- Ge–Te–O glass (22.7 at.% Ge, 10.7 at.% Te and 66.7 at.% O): ML-r2SCAN (remark: a learned potential made the glass) static dielectric constant 9.7
- Ta4Ni15Ga (P4/mmm): ML-r2SCAN predicted band gap 0.00 eV
- Ta2RhGa3 intermetallic (P1, #1), (010) face: an ML model of the study of adsorption in HSE06 (starting from r2SCAN's structures) adsorption energy of S by HSE06 -2.26 eV
- La4Bi2S9 (P1): ML-r2SCANh (remark: without LO-TO splitting) highest zone-center phonon frequency 315 cm-1
- Fe2CuZn2 (R-3m), (01-12) surface: ML-r2SCAN work function 4.40 eV
- sodium diselenide (P63/mmc, #194): ML-HSE06 predicted band gap 1.40 eV
- Zr2CoNiMo2 intermetallic (Imma, #74): ML-r2SCAN shear modulus 66 GPa
- sodium calcium yttrium oxide Na3CaY3O7 (R3, #146): ML-HSE06 predicted band gap 5.79 eV
- cubic GaN(100)/tetragonal CuInS2(110) stack, lattice match 2: ML-r2SCAN+rVV10 (remark: this method failed a lab check) work of separation 2.19 J/m²
- ZnAl5As6 (P31m): ML-r2SCAN+rVV10 bulk modulus 73 GPa
- Au(111)/monolayer antimonene: ML-r2SCAN+rVV10 unrelaxed work of separation 0.95 J/m²
- strontium beryllium mercury selenide Sr9Be2Hg4Se15 (C2/m, #12): ML-r2SCAN static dielectric constant 15.1
- Na2SrGeO4 (Pc, #7): ML-SCAN formation energy -2.27 eV/atom
- amorphous Sn54Zn21S17Hf8 oxide: ML-r2SCAN (remark: a learned potential made the glass) static dielectric constant 12.9
- magnesium manganese selenide MgMnSe2 (P-4m2, #115): ML-HSE06 electronic permittivity 4.72
- Sc3CoC4/Cd2SeTe(001) Schottky junction: ML-r2SCAN with HSE06 band edges (remark: this method failed a lab check) electron barrier -0.18 eV
- Lu2CoN3 (Immm), (011) surface: ML-r2SCAN work function 3.37 eV
- cubic ZnRh2O4(111) contacted by cubic V(100): ML-r2SCAN+rVV10 with HSE06 band edges (remark: this method failed a lab check) electron barrier 0.87 eV
- Zr3SiO8 (P-43m, #215): ML-HSE06 electronic permittivity 4.39
- HfGa3 on Ge(110): ML-r2SCAN with HSE06 band edges (remark: this method failed a lab check) electron barrier 0.52 eV
- tetragonal NbP(001)/cubic InP(110) stack: ML-r2SCAN+rVV10 (remark: this method failed a lab check) work of separation 2.80 J/m²
- two-layer Cd2Ga2Se5: ML-r2SCAN+rVV10 (remark: this method failed a lab check) work of separation 0.274 J/m²
- I4/mmm Sr2TiO4(001) on P63/mmc MoTe2(0001), fit 2: ML-r2SCAN+rVV10 with HSE06 band edges valence offset (film less substrate) -0.22 eV
- Ba2AlIO6 (Fm-3m, #225), (100) face, from the bulk band edges: ML-HSE06 ionization energy 4.21 eV